Machine-learning estimates, not calculations

At the ML-estimated HSE06 level, the Y(Zr)–Ba(Zr) complex in monoclinic zirconium oxide shows a complex binding energy for (Ba(Zr)–Y(Zr)) (q = 0) formed from Ba(Zr) (q = +1) + Y(Zr) (q = -1) (positive means attraction) of 0.44 eV.